# Neural-network predictions (not simulated directly)

ML-BEEF-vdW, on RPBE's structures gives the (1 0 0) surface plane of cubic YTa3 [Pm-3m] a BEEF-vdW hydrogen adsorption energy E_ads of -0.79 eV.
ML-RPBE predicts that the (0001) surface of Ti9Re7Ni2 [P-31m] has a CO adsorption energy (RPBE) of -2.37 eV.
ML-RPBE gives the (0 0 1) surface plane of monoclinic Cr2Ni5Ga [C2/m] an E_ads(O) from RPBE of 0.16 eV.
ML-RPBE predicts that the (1 0 0) surface plane of cubic SnBi [Fm-3m] has an E_ads(H) from RPBE of 0.48 eV.
an ML model of the study of adsorption in HSE06 (starting from r2SCAN's structures) predicts that the (0 0 1) surface plane of tetragonal La3Bi2Te3 [P4/nmm] has a HSE06 adsorption energy of OH of -0.29 eV.
ML-DFT-r2SCAN predicts that the (0 1 1) surface plane of orthorhombic Ta2NiB [Pnma] has an E_ads(O) from r2SCAN of -2.68 eV.
ML-RPBE predicts that the (1 0 1) surface plane of orthorhombic Si4InN [Imma] has an E_ads(H) from RPBE of -0.64 eV.
ML-RPBE gives the (001) surface of TbPdAg2 [I4/mmm] a CO adsorption energy (RPBE) of -0.91 eV.